Estimates from a network trained on simulations (not simulated directly).

tetragonal Mg5ZnGe6 (magnesium zinc germanide) (space group I-42m) was studied in ML-DFT (r2SCAN), where its predicted Eg (with SOC) equals 0.0 eV.
Within ML-DFT (r2SCAN), monoclinic Ca2Pt3O8 (calcium platinum oxide) (space group C2/m) is found to have a D_calc of 7.7 g/cm3.
tetragonal O2NbBi (space group P4/mmm) was studied in ML-DFT (r2SCAN), where its cohesive energy Ec including the spin-orbit interaction equals 5.3 eV per atom.
β-NaSn was studied in ML-DFT (r2SCAN), where its ab-plane hole mass equals 0.4 mₑ.
Within ML-r2SCAN+rVV10, orthorhombic CsKTl2Cl8 (cesium potassium thallium chloride) (space group Fmm2) is found to have an energy difference between the first and second conduction bands of 0.6 eV.
Within ML-DFT (r2SCAN), rhombohedral Sc-Co-In compound ScCo2In (space group R3) is found to have a phonon free energy at 298 K of -19 meV/atom.
monoclinic Tm10I9Cl6O5 (space group C2/m) was studied in ML-r2SCAN with spin–orbit coupling, where its coefficient α of the SOC-induced valence-band spin splitting equals 0.000 eV Å.
Within ML-hybrid DFT (HSE06), cubic CsScO2 (cesium scandium oxide) (space group Fd-3m) is found to have a sub-gap reflectivity R of 0.08.
Within ML-DFT (r2SCAN), orthorhombic Sn2(PO4)Br (space group Ama2) is found to have a κ_min of 0.64 W/(m·K).
Within ML-DFT (r2SCAN), CePt4Ge12 (space group Im-3) is found to have a volume of 19 Å³ per atom.
Within ML-r2SCAN+rVV10 and r2SCAN, trigonal GaGeAsSe (space group P3m1) is found to have a maximum longitudinal piezoelectric voltage coefficient g33* of 27 mV m/N.
Within ML-HSE06 with spin–orbit coupling, In0.25Ga0.75As0.0625P0.9375/AlAsP (87.5% P), (001) orientation, at the in-plane lattice constant of GaAs is found to have a predicted Eg(first layer) of 1.9 eV.
Ag10Pt4O13 (space group P-1) was studied in ML-DFT (r2SCAN), where its average sound velocity equals 1.7 km s⁻¹.
tetragonal Ti4CoNi3Ir2Pd6 (space group P4/mmm) was studied in ML-DFT (r2SCAN), where its volume magnetization μ0M equals 0.09 T.
triclinic Rh-Pd-Au compound Rh2Pd3Au (space group P-1) was studied in ML-DFT (r2SCAN), where its total DOS at the Fermi energy calculated with SOC equals 1.2 per eV per atom.
Within ML-r2SCAN+U+rVV10, triclinic TiCrFeNO8 (space group P-1) is found to have a sound velocity vT (shear mode) of 3.2 km s⁻¹.
Within ML-DFT (r2SCAN), rhombohedral Ba2Pd6AlAs (barium palladium aluminum arsenide) (space group R-3m) is found to have a formation energy with SOC of -0.7 eV per atom.
monoclinic BaV2O6 (barium vanadium oxide) (space group C2/c) was studied in ML-DFT (r2SCAN), where its effective LO phonon energy ħω_LO equals 48 meV.
tetragonal Ga2Sn2Ge (gallium tin germanide) (space group I-4) was studied in ML-DFT (r2SCAN), where its sound velocity vT (shear mode) equals 2.2 km s⁻¹.
Ni4ZnGa5 (space group P4/mmm) was studied in ML-DFT (r2SCAN), where its average sound velocity equals 2.3 km s⁻¹.
Within ML-r2SCAN+rVV10, rhombohedral LaAlO3(10-14) on SiO2(101) [I-42d] is found to have an interface dipole Δ of -2.7 eV.
Within ML-r2SCAN+U+rVV10 shifted to the HSE06 gap, CsRbCo2Cl8 (space group C2221) is found to have a double refraction for 589 nm light of 0.05.
ScGeN4 (space group Cmc21) was studied in ML-r2SCAN+rVV10, where its universal anisotropy index (5G_V/GR + KV/KR − 6) equals 2.2.
a film of tetragonal CuAlSe2(101) on orthorhombic ThS2(100) was studied in ML-r2SCAN+rVV10 with HSE06 band edges, where its conduction band offset Ec(film) − Ec(substrate) equals 1.5 eV.